Estimates from a network trained on simulations for known or invented materials (not first-principles results):

| Formula | Symmetry | Case | Method | Remark | Result |
|---|---|---|---|---|---|
| strontium chromate(VI) (SrCrO4) | Pbcn, orthorhombic | fluorine substitutional on oxygen, in the growth that favours it most | ML-r2SCAN with HSE06 band edges | further charges may be stable | E_form (E_F at midgap) 0.39 eV |
| Al1 B5 Li2 O10 | P21/c, monoclinic | aluminum vacancy, in the growth that favours it most | ML-r2SCAN with HSE06 band edges | further charges may be stable | E_form (E_F at midgap) 2.57 eV |
| Bi3Al5S12 | Ia-3d | Al on Bi's site, in the growth that favours it most | ML-r2SCAN+rVV10 with HSE06 band edges | further charges may be stable | E_form (E_F at midgap) 1.22 eV |
| Zn3BeO4 | I-42m | Al on Zn's site | an ML model of the study of a defect (r2SCAN, against HSE06's band edges) | further charges may be stable | defect formation energy (DFE) with E_F at the center of the band gap, under defect-favoring growth conditions -0.85 eV |
| ZnP2 | P21/c | interstitial H | an ML model of the study of a defect (r2SCAN, against HSE06's band edges) | further charges may be stable | defect formation energy (DFE) with E_F at the center of the band gap, under defect-favoring growth conditions 1.74 eV |
| SrMn2GeS4 | P3221 | Sr vacancy, in the growth that favours it most | ML-r2SCAN with HSE06 band edges | further charges may be stable | E_form (E_F at midgap) 0.46 eV |
| GeAsSe | Pnna | F on Se's site, in the growth that favours it most | ML-r2SCAN+rVV10 with HSE06 band edges | further charges may be stable | E_form (E_F at midgap) 1.32 eV |
| ZrGeO4 | I41/amd | Au on O's site, in the growth that favours it most | ML-r2SCAN with HSE06 band edges | further charges may be stable | E_form (E_F at midgap) 4.14 eV |
| Ge1 Mg2 P4 Sn1 | I-4, tetragonal | tellurium substitutional on tin, in the growth that favours it most | ML-r2SCAN with HSE06 band edges | further charges may be stable | E_form (E_F at midgap) 2.24 eV |
| Hg1 Rh2 Se4 | Fd-3m, cubic | hydrogen interstitial defect, in the growth that favours it most | ML-r2SCAN with HSE06 band edges | further charges may be stable | E_form (E_F at midgap) 1.42 eV |
| K2 O3 Sn2 | Pnma, orthorhombic | tin-on-potassium antisite, in the growth that favours it most | ML-r2SCAN with HSE06 band edges | further charges may be stable | E_form (E_F at midgap) 1.18 eV |
| ordered AlSb0.125As0.875 | F-43m, cubic | gallium substitutional on aluminum | an ML model of the study of a defect (r2SCAN, against HSE06's band edges) | further charges may be stable | defect formation energy (DFE) with E_F at the center of the band gap, under defect-favoring growth conditions 0.02 eV |
| magnesium silicon nitride (MgSiN2) | Pna21, orthorhombic | gallium substitutional on silicon, in the growth that favours it most | ML-r2SCAN with HSE06 band edges | further charges may be stable | E_form (E_F at midgap) 0.55 eV |
| Al3 N1 O3 | R-3m, rhombohedral | hydrogen interstitial defect, in the growth that favours it most | ML-r2SCAN with HSE06 band edges | further charges may be stable | E_form (E_F at midgap) 1.79 eV |
| Al1 Cu1 Ge1 S4 | I-4, tetragonal | boron substitutional on germanium, in the growth that favours it most | ML-r2SCAN with HSE06 band edges | further charges may be stable | E_form (E_F at midgap) 0.39 eV |
| zinc monoxide (ZnO) | P63mc, hexagonal | nitrogen substitutional on oxygen, in the growth that favours it most | ML-r2SCAN with HSE06 band edges | further charges may be stable | E_form (E_F at midgap) 2.41 eV |
| Ca1 O6 Si2 Zn1 | C2/c, monoclinic | iron substitutional on calcium, in the growth that favours it most | ML-r2SCAN with HSE06 band edges | further charges may be stable | E_form (E_F at midgap) 0.68 eV |
| SrCu2GeS4 | P3221 | La on Sr's site, in the growth that favours it most | ML-r2SCAN with HSE06 band edges | further charges may be stable | E_form (E_F at midgap) 0.69 eV |
| MgHfO4·H2O | P-1, triclinic | interstitial hydrogen, in the growth that favours it most | ML-r2SCAN with HSE06 band edges | further charges may be stable | E_form (E_F at midgap) 0.80 eV |
| copper scandium oxide (CuScO2) | R-3m, rhombohedral | oxygen vacancy, in the growth that favours it most | ML-r2SCAN with HSE06 band edges | further charges may be stable | E_form (E_F at midgap) 4.15 eV |
| As2 Ge1 Se4 | R-3m, rhombohedral | oxygen substitutional on arsenic | an ML model of the study of a defect (r2SCAN+rVV10, against HSE06's band edges) | further charges may be stable | defect formation energy (DFE) with E_F at the center of the band gap, under defect-favoring growth conditions 0.34 eV |
| Na1 O8 Ta3 | C2/c, monoclinic | nitrogen substitutional on oxygen, in the growth that favours it most | ML-r2SCAN with HSE06 band edges | further charges may be stable | E_form (E_F at midgap) 1.87 eV |
| Rb2MgP2S6 | Pnnm | interstitial H | an ML model of the study of a defect (r2SCAN, against HSE06's band edges) | further charges may be stable | defect formation energy (DFE) with E_F at the center of the band gap, under defect-favoring growth conditions 1.70 eV |
| Hg1 Mg1 O7 P2 | P-1, triclinic | interstitial mercury, in the growth that favours it most | ML-r2SCAN with HSE06 band edges | further charges may be stable | E_form (E_F at midgap) 2.42 eV |
| indium titanate (In2TiO5) | Pnma, orthorhombic | antimony substitutional on indium, in the growth that favours it most | ML-r2SCAN with HSE06 band edges | further charges may be stable | E_form (E_F at midgap) -1.44 eV |
| TbCuB5O10 | Ibam | Tm on Cu's site, in the growth that favours it most | ML-r2SCAN with HSE06 band edges | further charges may be stable | E_form (E_F at midgap) 2.30 eV |
| platinous sulfide (PtS) | P42/m, tetragonal | hydrogen interstitial defect, in the growth that favours it most | ML-r2SCAN with HSE06 band edges | further charges may be stable | E_form (E_F at midgap) 0.69 eV |
| Bi1 S3 Y1 | P21/m, monoclinic | bromine substitutional on sulfur | an ML model of the study of a defect (r2SCAN, against HSE06's band edges) | further charges may be stable | defect formation energy (DFE) with E_F at the center of the band gap, under defect-favoring growth conditions 0.10 eV |
| Ba1 Fe3 O1 S4 | P42/mcm, tetragonal | arsenic substitutional on oxygen, in the growth that favours it most | ML-r2SCAN with HSE06 band edges | further charges may be stable | E_form (E_F at midgap) 2.01 eV |
| CZGeS (Cu2ZnGeS4) | I-4, tetragonal | sulfur vacancy, in the growth that favours it most | ML-r2SCAN+rVV10 with HSE06 band edges | further charges may be stable | E_form (E_F at midgap) 1.56 eV |
| elemental silicon (Si) | Cmcm, orthorhombic | indium substitutional, in the growth that favours it most | ML-r2SCAN with HSE06 band edges | further charges may be stable | E_form (E_F at midgap) 1.14 eV |
| P3 Sb1 Sn2 Zn2 | C2, monoclinic | hydrogen interstitial defect | an ML model of the study of a defect (r2SCAN+rVV10, against HSE06's band edges) | further charges may be stable | defect formation energy (DFE) with E_F at the center of the band gap, under defect-favoring growth conditions 1.51 eV |